Estimated by a model fitted to DFT

ML-estimated r2SCAN+rVV10 run on film of hexagonal La(0001) on RuGa2(010) (remark: this method failed a lab check: work of separation) finished: interfacial work of separation = 2.97 J/m^2
ML-estimated r2SCAN+rVV10 run on film of SrTl(110) on Sc5Ge3(10-10) finished: interfacial work of separation = 1.82 J/m^2
ML-estimated r2SCAN+rVV10 run on film of WSi2(101) on δ-NbN(100) finished: interfacial work of separation = 2.46 J/m^2
ML-estimated r2SCAN+rVV10 run on film of Ni2B(101) on Cu2CdSiS4(110) (remark: this method failed a lab check: work of separation) finished: interfacial work of separation = 1.6 J/m^2
ML-estimated r2SCAN+rVV10 run on film of Ti5Al2C3(0001) on Pt(100) finished: interfacial work of separation = 6.27 J/m^2
ML-estimated r2SCAN+rVV10 run on film of K2S3(110) on ZnSiN2(100) finished: interfacial work of separation = 0.69 J/m^2
ML-estimated r2SCAN+rVV10 run on film of MoB(001) on ZrRu(111) finished: interfacial work of separation = 4.56 J/m^2
ML-estimated r2SCAN+rVV10 run on film of SrN6(011) on ZnCN2(110) finished: interfacial work of separation = 0.54 J/m^2
ML-estimated r2SCAN+rVV10 run on film of ScPd3(110) on CuScO2(11-22) (remark: this method failed a lab check: work of separation) finished: interfacial work of separation = 2.44 J/m^2
ML-estimated r2SCAN+rVV10 run on P63/mcm Zr5Si3(0001) on P63/mmc PtSb(10-11) finished: interfacial work of separation = 3.69 J/m^2
ML-estimated r2SCAN+rVV10 run on film of ZnSiN2(100) on NaCl(100) finished: interfacial work of separation = 0.51 J/m^2
ML-estimated r2SCAN+rVV10 run on I-42d AgAlTe2(110) on Fm-3m CoO(100) finished: interfacial work of separation = 0.71 J/m^2
ML-estimated r2SCAN+rVV10 run on film of NiAl(110) on Zr5Si3(0001) finished: interfacial work of separation = 2.98 J/m^2
ML-estimated r2SCAN+rVV10 run on film of AuZn(110) on CaSnF6(01-12) (remark: this method failed a lab check: work of separation) finished: interfacial work of separation = 0.46 J/m^2
ML-estimated r2SCAN+rVV10 run on film of HfH2(101) on CuGaSe2(103) (remark: this method failed a lab check: work of separation) finished: interfacial work of separation = 1.46 J/m^2
ML-estimated r2SCAN+rVV10 run on film of WN(10-10) on ZrTe2(0001) finished: interfacial work of separation = 0.43 J/m^2
ML-estimated r2SCAN+rVV10 run on film of Co2Si(001) on InSe(0001) [P-6m2] (remark: this method failed a lab check: work of separation) finished: interfacial work of separation = 1.15 J/m^2
ML-estimated r2SCAN+rVV10 run on film of Sr3SnO(100) on MgS(100) (remark: this method failed a lab check: work of separation) finished: interfacial work of separation = 1.13 J/m^2
ML-estimated r2SCAN+rVV10 run on film of SrPd5(0001) on W5Si3(101) finished: interfacial work of separation = 4.13 J/m^2
ML-estimated r2SCAN+rVV10 run on film of BiOF(001) on Y2Ti2O7(100) finished: interfacial work of separation = 0.69 J/m^2
ML-estimated r2SCAN+rVV10 run on Li(110) on Sn-ended Zr2SnC(0001) (211 MAX structure) (remark: this method has passed no lab check, and failed one on pairs that react) finished: interfacial work of separation = 2.29 J/m^2
ML-estimated r2SCAN+rVV10 run on film of Pd2Si(11-21) on ZrMo2(111) finished: interfacial work of separation = 4.42 J/m^2
ML-estimated r2SCAN+rVV10 run on P63/mcm Nb5N6(10-12) on I4/mcm Fe2B(101) finished: interfacial work of separation = 3.3 J/m^2
ML-estimated r2SCAN+rVV10 run on W(110) on O-ended PdCoO2(0001) (delafossite structure) (remark: this method has passed no lab check, and failed one on pairs that react) finished: interfacial work of separation = 4.35 J/m^2
ML-estimated r2SCAN+rVV10 run on Pnma Pt2Ge3(100) on P63/mmc Hf(10-10) finished: interfacial work of separation = 4.08 J/m^2
ML-estimated r2SCAN+rVV10 run on Pm-3m ErMg(111) on Fm-3m RbCl(110) (remark: this method failed a lab check: work of separation) finished: interfacial work of separation = 0.51 J/m^2
ML-estimated r2SCAN+rVV10 run on film of YCu5(11-21) on AgAlS2(110) (remark: this method failed a lab check: work of separation) finished: interfacial work of separation = 1.65 J/m^2
ML-estimated r2SCAN+rVV10 run on Fd-3m MgCu2(100) on Cmcm Zr3AlN(021) finished: interfacial work of separation = 2.97 J/m^2
ML-estimated r2SCAN+rVV10 run on film of TmTl(110) on Nb3Si(110) finished: interfacial work of separation = 2.91 J/m^2
ML-estimated r2SCAN+rVV10 run on R-3 SbI3(10-11) on Pm-3m TlCl(110) finished: interfacial work of separation = 0.28 J/m^2
ML-estimated r2SCAN+rVV10 run on film of Rh2P(110) on La2TiO5(001) (remark: this method failed a lab check: work of separation) finished: interfacial work of separation = 1.46 J/m^2
ML-estimated r2SCAN+rVV10 run on film of NbPd3(101) on HgCdO2(100) (remark: this method failed a lab check: work of separation) finished: interfacial work of separation = 3.77 J/m^2